Estimated by a model fitted to DFT

Pnma Ni2Si(100) on C2/c Cu6Sn5(001) by estimated r2SCAN+rVV10 → ideal work of separation (W_sep) 2.92 J/m2
Ce(001)/MgB2(10−11) interface by estimated r2SCAN+rVV10 (remark: this method has passed no lab check, and failed one on pairs that react) → separation work 2.71 J/m2
Fm-3m TiC(100) on P213 CoSi(100) by estimated r2SCAN+rVV10 → ideal work of separation (W_sep) 3.4 J/m2
CuSe2(001) (Pnnm) grown on ZrN(100) (Fm-3m) by estimated r2SCAN+rVV10 → ideal work of separation (W_sep) 1.98 J/m2
InGaAs2(100) (P-4m2) [zincblende (110)] grown on CoCr2O4(110) (Fd-3m) by estimated r2SCAN+rVV10 → ideal work of separation (W_sep) 1.34 J/m2
Cu(110) (Fm-3m) grown on KHgF3(110) (Pm-3m) by estimated r2SCAN+rVV10 (remark: this method failed a lab check: work of separation) → ideal work of separation (W_sep) 1.98 J/m2
Fe(110) (Im-3m) grown on Cu2ZnGeSe4(101) (I-42m) by estimated r2SCAN+rVV10 (remark: this method failed a lab check: work of separation) → ideal work of separation (W_sep) 2.57 J/m2
BaTe2(112) (I4/mcm) grown on ScAlN2(010) (Pmc21) [wurtzite (10-10)] by estimated r2SCAN+rVV10 → ideal work of separation (W_sep) 1.03 J/m2
PtGe(001) (Pnma) grown on HfSiO4(110) (I41/amd) by estimated r2SCAN+rVV10 (remark: this method failed a lab check: work of separation) → ideal work of separation (W_sep) 0.54 J/m2
Ag2GeO3(010) (P212121) grown on AlF3(01-12) (R-3c) by estimated r2SCAN+rVV10 → ideal work of separation (W_sep) 1.05 J/m2
Cu(100) (Fm-3m) grown on Zr3O(10-11) (R-3c) by estimated r2SCAN+rVV10 → ideal work of separation (W_sep) 3.27 J/m2
WB2(0001) (P63/mmc) grown on Na2S(111) (Fm-3m) by estimated r2SCAN+rVV10 (remark: this method failed a lab check: work of separation) → ideal work of separation (W_sep) 1.09 J/m2